Estimated by a model fitted to DFT

R-3m Bi(0001) on Cmcm Pd3Te2(021) | ML-predicted r2SCAN+rVV10 | work of separation 1 J/m²
P-6m2 TaN(10-10) on P63/mcm Y5Ge3(0001) | ML-predicted r2SCAN+rVV10 | work of separation 1.9 J/m²